ML-r²SCAN+rVV10 gives S1 Ti3 Tl1 (No. 63) a shear modulus μ of 52 GPa.
ML-r²SCAN+rVV10 gives a C15 PrMg₂(110)/monoclinic Al₂Ge₂O₇(100) stack (remark: this method failed a lab check) a W_sep of 3.08 J m⁻².
ML-r²SCAN+rVV10 gives Sn(100) on MgSiN2(100) (β-NaFeO2 structure) (remark: this method failed a lab check) a W_sep of 1.25 J m⁻².
ML-r²SCAN with HSE06 band edges predicts that a N-on-O substitution (N_O) in Ag1 Cu1 Ga2 O4 (No. 187) (in the growth that favours it most) (remark: further charges may be stable) has a formation energy ΔEf with the Fermi level at the center of the bandgap of 3.63 eV.
ML-r²SCAN+rVV10 gives I4/mmm Ba2ZnN2(001) on I-42d CuGaS2(110) (remark: this method failed a lab check) a W_sep of 0.78 J m⁻².
ML-DFT-r2SCAN gives a dilute Sc solute in Ag (P63/mmc) an enthalpy of solution from the pure element of -0.44 eV.
ML-r²SCAN+rVV10 gives NiAl(110) bonded to CuAlO₂(011̄2) (delafossite structure) (remark: this method failed a lab check) a W_sep of 1.16 J m⁻².
ML-DFT-r2SCAN predicts that C1 Cr4 Si5 Th2 V2 (No. 5) has a formation energy from the elements of -0.50 eV atom⁻¹.
ML-DFT-r2SCAN predicts that N24 Ta7 Ti9 (No. 82) has an estimated VBM–CBM gap of 0.00 eV.
ML-r²SCAN+rVV10 gives NbIrTe4 (Pmn21) an intraband plasma frequency of 0.99 eV.
ML-DFT-HSE06 gives a neutral missing O atom (Va_O) in magnesium pyrovanadate (Mg₂V₂O₇) (No. 12) (O-rich) a defect formation energy of 3.68 eV.
ML-r²SCAN+rVV10 predicts that C13H10BrN3O3 (P-1) has a hole effective mass of 8.0 m0.
ML-r²SCAN+rVV10 with HSE06 band edges predicts that Cd(0001) bonded to LaOCl(001) (matlockite structure) has an n-type SBH of 1.41 eV.
ML-r²SCAN+rVV10 with HSE06 band edges predicts that R-3 Pd20Te7(01-12) on P4/nmm WO3(001) (remark: this method failed a lab check) has an n-type SBH of -0.50 eV.
ML-RPBE gives the (1 5 0) Mg1 Ru6 Sc5 surface (No. 71) a RPBE-calculated hydrogen adsorption energy ΔE_H* of -0.99 eV.
ML-DFT-r2SCAN predicts that MgLa2Ca3 (P4/mmm) has an intraband plasma frequency of 2.20 eV.
ML-HSE06+SOC predicts that InAs0.625P0.375/In0.1875Al0.25Ga0.5625As0.9375Sb0.0625 on GaAs(001) (remark: this method failed a lab check) has a band offset CBM(In₀.₁₈₇₅Al₀.₂₅Ga₀.₅₆₂₅As₀.₉₃₇₅Sb₀.₀₆₂₅) − CBM(InAs₀.₆₂₅P₀.₃₇₅) of 0.49 eV.
ML-DFT-r2SCAN gives AgC3O5N5 (P21/c) a hole effective mass of 9.5 m0.
ML-DFT-r2SCAN predicts that Ca1 Cu2 In1 (No. 51) has an estimated VBM–CBM gap of 0.00 eV.
ML-DFT-r2SCAN gives amorphous Sn₂₄.₆In₄W₃Zn₂O₆₆.₃ (remark: a learned potential made the glass) a static dielectric constant of 15.0.
ML-r²SCAN+rVV10 with HSE06 band edges predicts that P on Se's site in NbSe4 (C2/c) (remark: further charges may be stable) has a transition level ε(-1/0) measured from the VBM of 0.70 eV.
ML-DFT-r2SCAN predicts that Ag2 Al1 Si2 (No. 164) has an average linear thermal expansion coefficient at 300 K of 16.0 ppm/°C.
ML-r²SCAN+rVV10 gives C₄H₆S₃ (No. 193) a formation energy from the elements of -0.01 eV atom⁻¹.
ML-r²SCAN+rVV10 predicts that a neutral Mn vacancy in Ce3MnGaS7 (P63) (Mn-rich) has a defect formation energy of 2.30 eV.
ML-r²SCAN with hybrid band edges predicts that amorphous Al2Pb2O7 on GaN (remark: a learned potential made the glass; this method failed a lab check) has a band offset CBM(Al₂Pb₂O₇) − CBM(GaN) of 0.74 eV.
ML-DFT-r2SCAN gives BiGeF7 (P21) a formation energy from the elements of -2.65 eV atom⁻¹.
ML-DFT-r2SCAN predicts that In4 P4 S1 Zn1 (No. 164) has an ε∞ (r2SCAN) of 9.0.
ML-DFT-r2SCAN gives the (0001) As1 Gd2 H1 surface (No. 166) a γ_surf of 0.88 J m⁻².
ML-DFT-r2SCAN gives CaCu6As4 (I4/mmm) an intraband plasma frequency of 4.26 eV.
ML-r²SCAN with HSE06 band edges gives AlN(0001) with a CaMg₂ overlayer (remark: this method failed a lab check) an n-type SBH of 2.43 eV.
ML-DFT-r2SCAN predicts that SiO₂ covered by Mn₃Ir (remark: a learned potential made the glass) has an unrelaxed Wad of 1.11 J m⁻².
ML-r²SCAN+rVV10 gives amorphous Si₂₄.₇Ti₇.₃Ge₁.₃O₆₆.₇ (remark: a learned potential made the glass) a mass density (ρ) of 2.48 g/cc.